Machine-learning estimates for known or invented materials (not simulated directly):

Be3 Cd1 S5 Zn1 (space group P2₁/m, no. 11) / ML-r²SCAN shifted to the HSE06 gap with spin–orbit coupling / static refractive index n(0) 2.28
NaSr2CrF8 (space group P21/c) / ML-r²SCAN+U / stiffness matrix element C44 30.6 GPa
KMnS2 (space group P63/mmc) / ML-r²SCAN / m_pol (holes) 3.10 m_0
Au1 Ba2 Si2 (space group C2/m, no. 12) / ML-r²SCAN / ρλ along the worst axis 96 ×10⁻¹⁶ Ω m²